Q: What does ML-r²SCAN with HSE06 band edges give for an antimony antisite on the indium site in InSb3Zn (space group Pmm2) (remark: further charges may be stable)?
A: The (+/0) thermodynamic transition level above the valence band edge is 0.39 eV.

Q: What does ML-r²SCAN+rVV10 with HSE06 band edges give for a nitrogen substitutional on silicon in SSeSi (space group Cmmm) (remark: further charges may be stable)?
A: The (+/0) thermodynamic transition level above the valence band edge is 0.76 eV.

Q: What does ML-DD-RSH-CAM give for a tin substitutional on indium in In3Ru (space group P4_2/mnm) (remark: further charges may be stable)?
A: The (+/0) thermodynamic transition level above the valence band edge is 0.47 eV.

Task: estimate the ML-r²SCAN with HSE06 band edges result for an oxygen vacancy in Ba2Lu2O5 (space group C2/m) (remark: further charges may be stable).
Answer: (+/0) thermodynamic transition level above the valence band edge 3.71 eV

Task: estimate the ML-r²SCAN+rVV10 with HSE06 band edges result for a selenium self-interstitial in CdInKSe3 (space group Cc) (remark: further charges may be stable).
Answer: (+/0) thermodynamic transition level above the valence band edge 0.42 eV

Task: estimate the ML-r²SCAN with HSE06 band edges result for a thulium substitutional on zinc in SSe2Zn3 (space group Cc) (remark: further charges may be stable; 4f levels left out).
Answer: (+/0) thermodynamic transition level above the valence band edge 2.64 eV

Q: What does ML-r²SCAN+rVV10 with HSE06 band edges give for a selenium substitutional on arsenic in leiteite As2O4Zn (remark: further charges may be stable)?
A: The (+/0) thermodynamic transition level above the valence band edge is 2.74 eV.

Q: What does ML-HSE06 hybrid DFT give for a terbium substitutional on germanium in GeMg2N4Sn (space group Pmn2_1) (remark: further charges may be stable; 4f levels left out)?
A: The (+/0) thermodynamic transition level above the valence band edge is 0.14 eV.

Q: What does ML-HSE06 hybrid DFT give for a manganese self-interstitial in CdMn7Se8 (space group F-43m) (remark: further charges may be stable)?
A: The (+/0) thermodynamic transition level above the valence band edge is 2.37 eV.

Q: What does ML-HSE06 hybrid DFT give for Sb on Te's site in BaRaTeSe (space group C2) (remark: further charges may be stable)?
A: The (+/0) thermodynamic transition level above the valence band edge is 0.51 eV.

Task: estimate the ML-HSE06 hybrid DFT result for Mn on Nb's site in Ca2LaNbO6 (space group Pc) (remark: further charges may be stable).
Answer: (+/0) thermodynamic transition level above the valence band edge 0.48 eV

Task: estimate the ML-HSE06 hybrid DFT result for a nitrogen substitutional on oxygen in KO2Tl (space group R-3m) (remark: further charges may be stable).
Answer: (+/0) thermodynamic transition level above the valence band edge 1.05 eV

Task: estimate the ML-HSE06 hybrid DFT result for an aluminum substitutional on technetium in LaN4SrTc (space group C2/m) (remark: further charges may be stable).
Answer: (+/0) thermodynamic transition level above the valence band edge 1.21 eV

Task: estimate the ML-HSE06 hybrid DFT result for a chlorine substitutional on oxygen in Ca2O5Y2 (space group R-3m) (remark: further charges may be stable).
Answer: (+/0) thermodynamic transition level above the valence band edge 5.05 eV

Q: What does ML-r²SCAN with HSE06 band edges give for Sn on Te's site in SnGeTe2 (space group Pnma) (remark: further charges may be stable)?
A: The (+/0) thermodynamic transition level above the valence band edge is 0.06 eV.

Task: estimate the ML-DD-RSH-CAM result for a platinum antisite on the copper site in AcCuPtSe3 (space group P2_12_12_1) (remark: further charges may be stable).
Answer: (+/0) thermodynamic transition level above the valence band edge 0.68 eV

Task: estimate the ML-r²SCAN with HSE06 band edges result for Ba on Mg's site in Mg3P2 (space group Ia-3) (remark: further charges may be stable).
Answer: (+/0) thermodynamic transition level above the valence band edge 0.26 eV

Q: What does ML-r²SCAN with HSE06 band edges give for a bromine substitutional on oxygen in Na3O4Ta (space group P-42m) (remark: further charges may be stable)?
A: The (+/0) thermodynamic transition level above the valence band edge is 4.26 eV.

Task: estimate the ML-HSE06 hybrid DFT result for Tm on Cd's site in CdZn4Se5 (space group R3m) (remark: further charges may be stable; 4f levels left out).
Answer: (+/0) thermodynamic transition level above the valence band edge 1.92 eV

Task: estimate the ML-DD-RSH-CAM result for a potassium substitutional on barium in Ba2O6SbY (space group Fm-3m) (remark: further charges may be stable).
Answer: (+/0) thermodynamic transition level above the valence band edge 1.01 eV

Task: estimate the ML-HSE06 hybrid DFT result for a magnesium substitutional on scandium in CsO8ScSe2 (space group P-3m1) (remark: further charges may be stable).
Answer: (+/0) thermodynamic transition level above the valence band edge 0.29 eV

Task: estimate the ML-DD-RSH-CAM result for P vacancy in CuPS (space group Pnma) (remark: further charges may be stable).
Answer: (+/0) thermodynamic transition level above the valence band edge 0.28 eV

Q: What does ML-HSE06 hybrid DFT give for the lithium interstitial in BeHg4Se5 (space group I-4) (remark: further charges may be stable)?
A: The (+/0) thermodynamic transition level above the valence band edge is 0.62 eV.

Q: What does ML-HSE06 hybrid DFT give for Zr on Bi's site in BaMg5Bi4 (space group P-3m1) (remark: further charges may be stable)?
A: The (+/0) thermodynamic transition level above the valence band edge is 0.15 eV.

Task: estimate the ML-HSE06 hybrid DFT result for interstitial H in NdMoO4Br (space group P-1) (remark: further charges may be stable; 4f levels left out).
Answer: (+/0) thermodynamic transition level above the valence band edge 1.92 eV

Task: estimate the ML-DD-RSH-CAM result for I on Te's site in ScSiTe3 (space group P-31m) (remark: further charges may be stable).
Answer: (+/0) thermodynamic transition level above the valence band edge 1.22 eV

Task: estimate the ML-HSE06 hybrid DFT result for interstitial Sm in Ba3SmGeCl5 (space group P63/mmc) (remark: further charges may be stable; 4f levels left out).
Answer: (+/0) thermodynamic transition level above the valence band edge 1.02 eV

Task: estimate the ML-DD-RSH-CAM result for an oxygen vacancy in CaMgO7Si2Sr (space group Cmm2) (remark: further charges may be stable).
Answer: (+/0) thermodynamic transition level above the valence band edge 4.91 eV

Q: What does ML-HSE06 hybrid DFT give for O on N's site in Y2CrMoN6 (space group Pna21) (remark: further charges may be stable)?
A: The (+/0) thermodynamic transition level above the valence band edge is 1.78 eV.

Q: What does ML-r²SCAN+rVV10 with HSE06 band edges give for P on S's site in InSiS3 (space group C2/m) (remark: further charges may be stable)?
A: The (+/0) thermodynamic transition level above the valence band edge is 0.63 eV.

Task: estimate the ML-r²SCAN with HSE06 band edges result for a vanadium substitutional on indium in InIrMgZr (space group F-43m) (remark: further charges may be stable).
Answer: (+/0) thermodynamic transition level above the valence band edge 0.16 eV

Q: What does ML-HSE06 hybrid DFT give for an aluminum substitutional on beryllium in Be4SeTe3 (space group P-4m2) (remark: further charges may be stable)?
A: The (+/0) thermodynamic transition level above the valence band edge is 2.43 eV.